Output of a DFT surrogate for materials that may not exist:

formula; symmetry; case; functional; remark; result
interface of β-Sc2O3 with β-Ga1.25Al0.75O3 grown on β-Al1.5Ga0.5O3(010); -; -; an ML model of a dielectric-dependent hybrid with spin–orbit coupling; this method failed a lab check; valence band offset of β-Sc2O3 with respect to β-Al0.75Ga1.25O3 0.16 eV
interface of zinc oxide with indium nitride grown on GaN(10−10); -; -; ML-HSE06 with spin–orbit coupling; this method failed a lab check; valence band offset of ZnO with respect to InN -0.65 eV
Mn2In3As5Pt5; P1; -; ML-r2SCAN; -; modulus of rigidity (G) 40.4 GPa
monoclinic TaBiBa2O6; -; point defect Ta_Bi, defect formation energy minimized over growth conditions; ML-r²SCAN with HSE06 band edges; further charges may be stable; defect formation energy with E_F halfway between the VBM and CBM 0.26 eV
Mo2VLa3O12; Pna21; -; ML-r²SCAN+U; without LO-TO splitting; highest phonon wavenumber at q = 0 (without LO–TO splitting) 846 1/cm
monoclinic SrBi2O4(100) covered by cubic strontium fluoride (110); -; -; ML-r²SCAN+rVV10; this method failed a lab check; work of separation W_sep 0.38 J/m²
GaZnIr2; Fm-3m; -; ML-r2SCAN; -; predicted electronic band gap 0.00 eV
Ni13O16; I-43m; -; ML-r2SCAN; -; enthalpy of formation -1.04 eV per atom
iridium(111)/single-layer bismuth oxyiodide contact; -; -; ML-r²SCAN+rVV10; -; energy per unit area to separate the interface into unrelaxed slabs 0.59 J/m²
In4Pt4Y3; Immm; -; ML-r2SCAN; -; modulus of rigidity (G) 28.6 GPa
NaSn2(211); Fd-3m; -; ML-r²SCAN+rVV10; -; E_vac − E_F 3.74 eV
pentatantalum trisilicide/β-Ga2O3(010) metal-semiconductor junction; -; -; ML-r2SCAN; -; interfacial energy 1.66 J/m²
rhombohedral antimony(0001) contact on tetragonal Ca4As2O(001); -; -; ML-r²SCAN+rVV10 with HSE06 band edges; this method failed a lab check; n-SBH 1.25 eV
rhombohedral RbTmS2(10-11) deposited on stannite-type silver zinc tin sulfide (001); -; -; ML-r²SCAN+rVV10 with HSE06 band edges; 4f levels left out; valence band offset of RbTmS2 with respect to Ag2ZnSnS4 -0.84 eV
Ni3ScSi2(11-3); C2/m; -; ML-RPBE; -; ΔE_Cl (RPBE) -1.54 eV
double-layer Ti2PS2; -; -; ML-r²SCAN+rVV10; this method failed a lab check; ideal work of separation 0.371 J/m²
CaTm2S4; Pna21; -; ML-r²SCAN and r²SCAN+rVV10; -; static ε_r 15.6
P6422 TaSi2(10-11) on Ia-3 Lu2O3(100); -; -; ML-r²SCAN+rVV10 with HSE06 band edges; this method failed a lab check; n-SBH 1.87 eV
BaB2S4; P21/c; point defect S_B; ML-DD-RSH-CAM; further charges may be stable; (0/+) CTL above the VBM 1.19 eV
W2BaO7; P-1; point defect Sr_W; ML-HSE06; further charges may be stable; (0/+) CTL above the VBM 1.38 eV
monolayer Bi2Te3 on Bi(01-12); -; -; ML-r²SCAN+rVV10; -; energy per unit area to separate the interface into unrelaxed slabs 0.35 J/m²
Ta3Li4SbO12; R3; -; ML-r2SCAN; -; average lattice thermal conductivity κ_L at 300 K without isotope scattering (Boltzmann transport equation, r2SCAN) 6.4 W/m-K
TiN(001) on ZnWO4(010) (wolframite structure); -; -; ML-r²SCAN+rVV10; this method failed a lab check; work of separation W_sep 1.10 J/m²
HfGe2; P6222; -; ML-PBEsol with spin–orbit coupling; -; intrinsic resistivity at 300 K 18.6 μΩ-cm